crystal & symmetry & system & theory & remark & trap level Et − Ev (0/+1) [eV] \\
\hline
Li2CuSnBS5 & C2221 & antisite Sn on the B sublattice & ML-r2SCAN+rVV10 with HSE06 band edges & further charges may be stable & 1.6 \\
CdMgCl4 & I41/a & Cu on the Cl site & ML-hybrid DFT (HSE06) & further charges may be stable & 3.4 \\
MgO & - & Hf on the Mg site & ML-hybrid DFT (HSE06) & further charges may be stable & 6.1 \\
AlP & F-43m & S on P's site & ML-hybrid DFT (HSE06) & further charges may be stable & 2.3 \\
Ba4V2O9 & P21 & Ba interstitial & ML-r2SCAN with HSE06 band edges & further charges may be stable & 3.8 \\
Sr7Ti(AlO3)6 & R-3 & antisite Ti on the Sr sublattice & ML-hybrid DFT (HSE06) & further charges may be stable & 4.4 \\
Rb4SiS4 & P42/nmc & antisite S on the Si sublattice & ML-hybrid DFT (HSE06) & further charges may be stable & 1.0 \\
BaAl2Ti2O8 & C2/c & Ca on the Ba site & ML-hybrid DFT (HSE06) & further charges may be stable & 0.8 \\
BaAgB3S6 & Cc & interstitial B & ML-hybrid DFT (HSE06) & further charges may be stable & 1.7 \\
GaP & P63mc & P on Ga's site & ML-DD-RSH-CAM & further charges may be stable & 1.2 \\
Cu4ZrSe4 & I-42m & Br on the Se site & ML-hybrid DFT (HSE06) & further charges may be stable & 1.7 \\
KNaSi2O5 & P21/c & F on the O site & ML-r2SCAN+rVV10 with HSE06 band edges & further charges may be stable & 5.1 \\
LaAs2 & P21/c & Te on the As site & ML-r2SCAN+rVV10 with HSE06 band edges & further charges may be stable & 0.3 \\
AgBiGeTe4 & I-4 & Sr on the Ag site & ML-r2SCAN+rVV10 with HSE06 band edges & further charges may be stable & 0.9 \\
Li2CaGeO4 & I-42m & Dy on the Li site & ML-r2SCAN with HSE06 band edges & further charges may be stable; 4f levels left out & 4.7 \\
CdInSbTe & R3m & Zr on the Cd site & ML-hybrid DFT (HSE06) & further charges may be stable & 0.7 \\